These notes report only estimates from a machine-learned model of what the named methods would give, not calculations or measurements. Some random noise has been added.

The ML-predicted HSE06 number for the defect-pair binding energy (all species neutral, positive for attraction) of the Br-on-O substitution and a single Mo interstitial on neighbouring sites in rutile GeO2 is -1.04 eV.
The ML-predicted r2SCAN prediction for the bulk-to-interface transfer energy (dopant energy at the best interface site minus that in the semiconductor) of Zn occupying one Si site at the interface between ZrGe2 and SiGe(110) (remark: an idealized interface) is about -0.94 eV.
Turning to an interface holding 8.8 C atoms per square nanometre between Al(001) and rock salt-type HfC(110) (remark: not checked against measurements), the ML-predicted r2SCAN work of separation amounts to 1.9 J/m2.
In this work, the relaxed separation energy per unit area for rutile-type SiO2(110) coated with Au(001), with S at 5.3 atoms per nm² at the boundary (remark: this method failed a lab check: a work of adhesion's change between two substrates) at the ML-predicted r2SCAN+rVV10 level is 0.3 J/m2.
Within the ML-predicted r2SCAN+rVV10 approximation, the impurity-modified work of separation for a layer of Pt(111) on a substrate of HfO2(-111) (baddeleyite structure) with 4.6 atoms of Al per square nanometre sandwiched between them (remark: this method failed a lab check: a work of adhesion's change between two substrates) takes the value 1.95 J/m2.
The binding energy (energy released when two neutral defects form a neutral pair) that ML-predicted HSE06 assigns to one F atom in an interstitial position and Cl on the Sb sublattice side by side in zinc-blende GaSb is 2.2 eV.
Result for interstitial Sc located at the Si(001)/Y2In boundary (remark: an idealized interface), ML-predicted r2SCAN level, dopant segregation energy (best interface site relative to the semiconductor interior, negative if the interface is preferred): -0.9 eV.
In this work, the trap binding energy (last interstitial only, all species neutral, positive if trapped) for the defect in Ge made by adding the Pd interstitial to a dopant-vacancy complex of composition B3V at the ML-predicted HSE06 level is 3.47 eV.
This section concerns the Co interstitial in the interfacial region of W/Ge(111) (remark: an idealized interface), whose segregation energy (minimum dopant energy over interface sites minus its energy within the semiconductor) in ML-predicted r2SCAN is -2.58 eV.
Next is an interstitial Li atom next to Ge at a site normally held by W in WS2 (P63/mmc), where ML-predicted HSE06 puts the neutral binding energy (referenced to the two isolated neutral defects, positive if pairing is favoured) at 1.1 eV.
Using ML-predicted r2SCAN, we find that the segregation energy (negative when the best interface site is more stable than a site inside the semiconductor) for an extra Li atom between lattice sites where CaGe meets SiGe(001) (remark: an idealized interface) is -0.5 eV.
What does ML-predicted HSE06 give for the interstitial detachment energy (cost of moving the added interstitial far from the cluster, all species neutral) of one Cl atom in an interstitial position added to a dopant-vacancy complex of composition Al4V in Si? 5.28 eV.
For Mo at an interstitial site bound to a dopant-vacancy complex of composition SiV in Ge (Fd-3m) (remark: all defects neutral), the ML-predicted HSE06 stepwise interstitial binding energy is about 3.7 eV.
With ML-predicted HSE06, the binding energy (neutral pair relative to its separate neutral parts, positive if bound) for the first-neighbour pair formed by N on the Si sublattice and an extra Sc atom between lattice sites in SiGe, ordered as zinc blende (the real alloy is random) is 2.33 eV.
The predicted binding energy (drop in energy from two distant neutral defects to one neutral pair) for the first-neighbour pair formed by one Fe atom in place of a host Ge atom and an extra W atom between lattice sites in germanium, using ML-predicted HSE06, is 2.3 eV.
For rock salt-type HfC(001) covered first with F at a coverage of 1 ML and then with W(110) (remark: this method has passed no lab check, and failed one on pairs that react), ML-predicted r2SCAN+rVV10 gives the impurity-modified work of separation as 1.33 J/m².
Based on ML-predicted HSE06, the binding energy (drop in energy from two distant neutral defects to one neutral pair) for Se on a host lattice site as a nearest neighbour of the Sr_Ge substitutional defect in germanium is estimated at about 2.84 eV.
The ML-predicted HSE06 overall binding energy for a dopant-vacancy complex of composition SnIn2V in Si (remark: all defects neutral) is 4.5 eV.
